These calculated values have been blurred a little, so none is exact.

For the hole barrier from the first layer into the second for the junction between SrZrₓTi₁₋ₓO₃ (x = 0.75) and PbHfO₃, (001) orientation, at the in-plane lattice constant of LaInO₃, the approximate dielectric-dependent hybrid+SOC value is -1.01 eV.
System: the junction between ZnS₁₋ₓTeₓ (x = 0.5) and HgₓZn₁₋ₓS (x = 0.5625), (001) orientation, at the in-plane lattice constant of ZnSe; functional: approximate HSE06+SOC; hole barrier from the first layer into the second: about 0.8 eV.
[approximate HSE06+SOC] The hole barrier from the first layer into the second for the junction between InₓGa₁₋ₓSb (x = 0.625) and InAs, (001) orientation, at the in-plane lattice constant of AlSb is 0.72 eV.
The approximate HSE06+SOC number for the hole barrier from the first layer into the second of the junction between GaAs and AlₓGa₁₋ₓP (x = 0.9375), (001) orientation, at the in-plane lattice constant of GaAs is about 0.74 eV.
As for the junction between β-AlGaO₃ and β-(AlₓGa₁₋ₓ)₂O₃ (x = 0.75), (2̄01) orientation, at the in-plane lattice constant of β-AlGaO₃ (remark: this method failed a lab check: barrier for holes), the hole barrier from the first layer into the second with approximate dielectric-dependent hybrid+SOC comes out at about 0.2 eV.
When the junction between ZnₓMg₁₋ₓS (x = 0.3125) and Ge, (110) orientation, at the in-plane lattice constant of GaAs is treated with approximate HSE06+SOC, the hole barrier from the first layer into the second is about -2.6 eV.
[approximate HSE06+SOC] The hole barrier from the first layer into the second for Al0.125Ga0.875As/AlAs0.875Sb0.125 on GaAs(001) is 0.3 eV.
[approximate HSE06+SOC] The hole barrier from the first layer into the second for the junction between AlAs and AlAs₁₋ₓPₓ (x = 0.125), (001) orientation, at the in-plane lattice constant of GaAs is about 0.0 eV.
The approximate HSE06+SOC functional places the hole barrier from the first layer into the second for the junction between AlₓGa₁₋ₓN (x = 0.25) and AlₓGa₁₋ₓN (x = 0.5), (0001) orientation, at the in-plane lattice constant of Al₀.₂₅Ga₀.₇₅N (remark: this method failed a lab check: barrier for holes) at about 0.1 eV.
Approximate HSE06+SOC | GaSb/Al0.25Ga0.75As0.25Sb0.75 on InAs(001) | hole barrier from the first layer into the second | about 0.21 eV
Entry for the junction between AlSb and In₀.₅Ga₀.₅As₀.₅Sb₀.₅, (110) orientation, at the in-plane lattice constant of AlSb: approximate HSE06+SOC hole barrier from the first layer into the second = -0.1 eV.
In this work, the hole barrier from the first layer into the second for the junction between ZnTe and GaP₁₋ₓSbₓ (x = 0.75), (110) orientation, at the in-plane lattice constant of InAs at the approximate HSE06+SOC level is -0.61 eV.
The hole barrier from the first layer into the second that approximate HSE06+SOC assigns to the junction between Cd₀.₅₆₂₅Mg₀.₄₃₇₅S₀.₅Se₀.₅ and InP, (110) orientation, at the in-plane lattice constant of InP is about -1.05 eV.
If approximate HSE06+SOC is used for Al0.0625Ga0.9375N/In0.125Al0.875N on GaN(0001) (remark: this method failed a lab check: barrier for holes), the resulting hole barrier from the first layer into the second is 0.49 eV.
